# A fitted model's guesses

When a-Al-Hf-Zn-O (cation ratio Al:Hf:Zn = 49:42:9) is calculated with ML-r2SCAN with HSE06's shift (remark: a learned potential made the glass; this method failed a lab check), the estimated optical gap E_opt from Tauc extrapolation is 5.57 eV. We ran ML-HSE06 on C10H13NO5Rh (P-1, #2) and found that its estimated E_g is 3.28 eV. When amorphous Fe72Co16B12 is calculated with ML-r2SCAN (remark: a learned potential made the glass), the volumetric mass density is 7.65 g/cm3. We ran ML-r2SCAN+rVV10 on a-Zr-Se-Zn (44 at.% Se and 7 at.% Zn, balance Zr) (remark: a learned potential made the glass) and found that its tensile modulus is 78 GPa. When rhombohedral Bi2Te2S(0001) on a trigonal La2O3(0001) substrate is calculated with ML-r2SCAN+rVV10 (remark: this method failed a lab check), the work of separation per unit area is 0.32 J m-2. We ran ML-RPBE on the (10-10) surface of TiMoC2 (P63/mmc) and found that its E_ad of H using RPBE is -0.38 eV. We ran ML-r2SCAN+rVV10 on the Mg1 S2(110) surface (Pa-3, #205) and found that its IP is 5.69 eV. We ran ML-r2SCAN on a dilute Tc impurity in body-centered cubic niobium and found that its enthalpy of dissolution of the solute from its elemental form is -0.72 eV.